Neither calculated nor measured, every value below is a machine-learned model's estimate of what the named method would find. Some random noise has been added.

Estimated r2SCAN | the Cu(001)/TaB(111) (CrB structure) junction incorporating H impurities at 4.3e14 cm⁻² (remark: not checked against measurements) | film-substrate work of separation (including relaxation, with the impurity remaining on the surface where it is more stable) | about 2.71 J/m2
Within estimated r2SCAN+rVV10, the film-substrate work of separation (including relaxation, with the impurity remaining on the surface where it is more stable) for Al(111)/tetragonal zirconia-type HfO2(101) with 8.9 Cr atoms per square nanometre between film and substrate (remark: this method failed a lab check: a work of adhesion's change between two substrates) comes to about 2.4 J/m2.
Evaluating the defect-pair binding energy (all species neutral, positive for attraction) for the 1NN complex of one N atom in place of a host Mo atom with a single Li adatom in monolayer MoTe2 with estimated HSE06 gives 2.76 eV.
The estimated HSE06 data give the total binding energy (neutral cluster relative to all its separate neutral parts, positive if bound) for the Te3BeV complex in Si (Fd-3m) as 10.3 eV.
For a single Sb atom replacing Zr in the first coordination shell of one S atom in place of a host O atom in ZrO2, we find the estimated HSE06 defect binding energy (pair and separate parts all uncharged, positive means bound) to be 0.88 eV.
For the binding energy (neutral pair relative to its separate neutral parts, positive if bound) of the nearest-neighbour pair of one Ta atom in an interstitial position and a single Y atom replacing Si in 4H-SiC, estimated HSE06 yields 2.9 eV.
For the segregation energy of a single Na interstitial at an interface site in the Pd3Sn/SiGe(001) stack (remark: an idealized interface), estimated r2SCAN yields -0.51 eV.
Turning to C on a host lattice site at the SiGe(001) face beneath a layer of Ti (remark: an idealized interface), the estimated r2SCAN solute segregation energy (energy with the dopant at its preferred interface site less that with it in the semiconductor) amounts to about -1.12 eV.
The predicted interstitial binding energy (relative to the existing neutral cluster and a distant neutral interstitial, positive if bound) for an extra N atom between lattice sites added to a vacancy decorated with three Al on adjacent substitutional sites in Ge (Fd-3m), using estimated HSE06, is 5.6 eV.
Estimated HSE06 pair binding strength (energy by which the neutral pair lies below its separate neutral constituents) for SiGe with the N-on-Ge substitution sitting right next to the Li_i defect: about 1.13 eV.
The short answer is that the estimated r2SCAN dopant segregation energy for a single Se atom replacing Si at the interface of Si(110) with an overlayer of Sn (remark: an idealized interface) is about -2.0 eV.
Modelling a single Se atom replacing P as a nearest neighbour of the Pt-on-In substitution in zinc-blende InP with estimated HSE06, one finds that the association energy (energy released on pairing, with all species neutral) is 0.25 eV.
In estimated r2SCAN, the separation energy per unit area (after relaxation, impurity kept on the side that minimizes the energy) associated with the NiAl(110)/β-YF3-type YF3(010) junction incorporating N at 1/4 monolayer coverage (remark: not checked against measurements) is 0.36 J/m2.
Q: What is the estimated r2SCAN interface segregation energy (lowest-energy interface site minus semiconductor bulk site) for an interstitial Na atom at the Si(001) face beneath a layer of amorphous Ga0.9Al0.1O1.5 (remark: an idealized interface; a learned potential made the glass)? A: about -3.38 eV.
In this work, the film-substrate work of separation (including relaxation, with the impurity remaining on the surface where it is more stable) for the Au(111)/Mo-ended Mo3Si(001) (A15 structure) boundary decorated with N at 4.9 atoms per nm² (remark: not checked against measurements) at the estimated r2SCAN level is about 1.34 J/m2.
[estimated HSE06] The pair binding strength (energy by which the neutral pair lies below its separate neutral constituents) for an interstitial Nb atom adjacent to the Ge_Ga substitutional defect in GaN (P63mc) is 0.1 eV.
In the case of the F-on-O substitution in the first coordination shell of an interstitial Nb atom in zircon, ZrSiO4, the defect-pair binding energy (all species neutral, positive for attraction) from estimated HSE06 is -0.4 eV.
